Q: What does ML-r2SCAN+rVV10 give for glassy 48.9MgO–40SiO2–11.1Lu2O3 (mol%) (remark: a learned potential made the glass)?
A: The mass density (ρ) is 4.3 g/cm³.

Task: estimate the ML-r²SCAN result for a-Mn63Ta30Si7 (remark: a learned potential made the glass).
Answer: mass density (ρ) 10.2 g/cm³

Q: What does ML-r2SCAN+rVV10 give for glassy 31.2Bi2O3–56.9TeO2–7.6La2O3–4.2SiO2 (mol%) (remark: a learned potential made the glass)?
A: The mass density (ρ) is 6.9 g/cm³.

Q: What does ML-r2SCAN+rVV10 give for glassy Te0.43Si0.38Al0.19O0.762N0.762 (remark: a learned potential made the glass)?
A: The mass density (ρ) is 4.3 g/cm³.